# Learned estimates of DFT results for known or invented materials

Within ML-DFT (r2SCAN), the In–Ga antisite pair in cubic ordered Ga0.25In0.75P (P-43m, cubic) (charge: 0) is found to have an antisite pair formation energy (nearby sites) of -0.14 eV.